| crystal | symmetry | functional | result |
|---|---|---|---|
| AgCu3Pt | Pnma | ML-r²SCAN | CIE L* 83.4 |
| Ti3Cu4Si2B | Pnma | ML-r²SCAN | 633 nm reflectance 53.0 % |
| Mg3NSb | P4/mbm | ML-r²SCAN shifted to the HSE06 gap | refractive index at 589 nm for light polarized along c 3.78 |
| Br6CoPt | C2 | ML-HSE06 | predicted band gap in the presence of spin-orbit coupling 2.29 eV |